At the ML-HSE06 level, a carbon vacancy in GeC (Fm-3m) (remark: further charges may be stable) shows a transition level above valence band (0/-1) of 1.1 eV.